Machine-learning estimates, not calculations

At the estimated r²SCAN+rVV10 level, Cd(0001) on PdCoO2(01−12) (delafossite structure) (remark: this method has passed no lab check, and failed one on pairs that react) shows a work of separation of 1.3 J/m^2.
According to estimated r²SCAN+rVV10, Ba2SnO4(001)/Cu2CdGeSe4(001) has a work of separation of 0.7 J/m^2.
According to estimated r²SCAN+rVV10, Cmce LaOS(201) on F-43m InAs(100) has a work of separation of 0.9 J/m^2.
At the estimated r²SCAN+rVV10 level, C2/m CoGe(001) on Fm-3m CeO2(111) (remark: this method failed a lab check: work of separation) shows a work of separation of 1.7 J/m^2.
According to estimated r²SCAN+rVV10, TiIr3(110)/Pd(100) has a work of separation of 4.9 J/m^2.
According to estimated r²SCAN+rVV10, Cu6Sn5(001)/Ba4Sb2O(001) (remark: this method failed a lab check: work of separation) has a work of separation of 1.2 J/m^2.
At the estimated r²SCAN+rVV10 level, HfH2(101)/Al(111) shows a work of separation of 2 J/m^2.
At the estimated r²SCAN+rVV10 level, LaRh2(110)/Ti6Ge5(010) shows a work of separation of 3.7 J/m^2.
At the estimated r²SCAN+rVV10 level, LaPb3(111)/bcc W(111) shows a work of separation of 2.5 J/m^2.
At the estimated r²SCAN+rVV10 level, P6322 Ni3N(0001) on Pnma Sr2Ge(010) (remark: this method failed a lab check: work of separation) shows a work of separation of 2.5 J/m^2.
At the estimated r²SCAN+rVV10 level, Fe3Si(110)/Cu(110) shows a work of separation of 3.4 J/m^2.
According to estimated r²SCAN+rVV10, Fm-3m K2Te(110) on Fm-3m RbF(100) has a work of separation of 0.2 J/m^2.